Learned estimates of DFT results for materials that may not exist.

formula & method & remark & work per unit area to separate the interface into two free surfaces [J m-2] \\
\hline
hexagonal Ti(0001)/TiO$_{2}$(110) (P4$_{2}$/mnm) junction & ML-r2SCAN+rVV10 & this method failed a lab check & 3.37 \\